Calculated results with some random noise added

ferroelectric orthorhombic HfO2, Y–Al complex (YHf–AlHf) | approximate hybrid DFT (HSE06) | binding energy (positive if they attract) (between neutral defects) 1.39 eV
GaN, Ca–C complex (CaGa–CN) | approximate hybrid DFT (HSE06) (remark: C_N–Ca_Ga(+4) may not be converged) | transition level above valence band (+4/+2) 0.84 eV
monoclinic ZrO2 (P2_1/c, No. 14), Ti–Ca complex (TiZr–CaZr) | approximate hybrid DFT (HSE06) (remark: the host may rearrange around Ca_Zr–Ti_Zr(0); the host may rearrange around Ca_Zr(0)) | binding energy (positive if they attract) (Ca_Zr(0) + Ti_Zr(0) → Ca_Zr–Ti_Zr(0)) 0.51 eV